# Output of a DFT surrogate for possibly hypothetical materials (not calculations)

compound; symmetry; theory; electron density of states mass [m_e]
MgAlPS; R3m; ML-DFT-r2SCAN; 0.79